All results below come from a machine-learned surrogate that estimates what the named method would give; none is a calculation or measurement. Some random noise has been added.

Q: What is the ML-predicted HSE06 defect-pair binding energy for an extra N atom between lattice sites and Na occupying one Ge site side by side in SiGe, ordered as zinc blende (the real alloy is random) (remark: all defects neutral)? A: 2.3 eV.
Estimated interstitial detachment energy (cost of moving the added interstitial far from the cluster, all species neutral) for an extra B atom between lattice sites bound to the B3V complex in Ge (Fd-3m) (ML-predicted HSE06): 4.6 eV.
For the defect-pair binding energy (all species neutral, positive for attraction) for a single Li interstitial in the first coordination shell of Br on a host lattice site in Ge (Fd-3m), the ML-predicted HSE06 value is about 1.7 eV.
The ML-predicted HSE06 prediction for the neutral binding energy (referenced to the two isolated neutral defects, positive if pairing is favoured) of the Au_i defect paired with substitutional Ag on the Ge site at nearest-neighbour distance in germanium is 0.9 eV.
ML-predicted HSE06 binding energy (drop in energy from two distant neutral defects to one neutral pair) for Re at a site normally held by Ge with one Y atom in place of a host Si atom as its nearest neighbour in SiGe, ordered as zinc blende (the real alloy is random): about 2.1 eV.
According to ML-predicted HSE06, the pair binding strength (energy by which the neutral pair lies below its separate neutral constituents) for a single C interstitial immediately neighbouring the Ca_Si substitutional defect in SiGe equals about 2.0 eV.
Estimated pair dissociation energy (energy needed to split the neutral pair into isolated neutral defects) for an extra Zr atom between lattice sites as a nearest neighbour of Zr substituting for Ge in germanium (ML-predicted HSE06): 2.2 eV.
Note on a cluster of one Mg substituted next to a vacancy in Ge with an interstitial Hf atom attached: interstitial detachment energy (cost of moving the added interstitial far from the cluster, all species neutral) with ML-predicted HSE06 is 3.1 eV.
For reference, the ML-predicted HSE06 pairwise binding energy for one Ni atom in place of a host Ge atom as a nearest neighbour of a single Al atom replacing Ge in germanium (remark: all defects neutral) is about 0.3 eV.
As for a complex of Na substituting for Ge and Br substituting for Ge at nearest-neighbour separation in SiGe, ordered as zinc blende (the real alloy is random) (remark: all defects neutral), the defect-defect binding energy with ML-predicted HSE06 comes out at about 3.0 eV.
Within ML-predicted HSE06, the interstitial-to-cluster binding energy for the complex formed when interstitial Mn joins a monovacancy with three Te substituted in its first shell in germanium (remark: all defects neutral) comes to 1.96 eV.
For a complex of one Au atom in an interstitial position and the Hf_Si substitutional defect at nearest-neighbour separation in Si, the pairing energy (isolated neutral defects minus neutral pair, positive if bound) expected from ML-predicted HSE06 is about 2.6 eV.
ML-predicted HSE06 predicts the pair binding strength (energy by which the neutral pair lies below its separate neutral constituents) for the nearest-neighbour pair of the Hf_i defect and Ni on the Ge sublattice in SiGe, ordered as zinc blende (the real alloy is random) to be 2.4 eV.
Using ML-predicted HSE06, we find that the binding energy (cost of moving the two defects far apart, all species neutral) for a defect pair in SiGe (F-43m) with one Ni atom in an interstitial position next to Sc occupying one Ge site is 2.70 eV.
Turning to the Zn_Si substitutional defect and Cd substituting for Si in adjacent positions in the SiGe, ordered as zinc blende (the real alloy is random) lattice, the ML-predicted HSE06 binding energy (separated minus paired, all defects neutral) amounts to about 0.0 eV.
In the case of the defect in Ge made by adding an extra Ag atom between lattice sites to a complex of one vacancy and three Be on adjoining lattice sites (remark: all defects neutral), the incremental interstitial binding energy from ML-predicted HSE06 is 3.3 eV.
Our ML-predicted HSE06 estimate of the interstitial-to-cluster binding energy for a single Ti interstitial held at a vacancy decorated with three Bi on adjacent substitutional sites in Si (Fd-3m) (remark: all defects neutral) is 1.2 eV.
Method: ML-predicted HSE06; property: binding energy of the added interstitial; structure: Ni at an interstitial site trapped by a complex of one vacancy and three In on adjoining lattice sites in silicon (remark: all defects neutral); value: 1.40 eV.
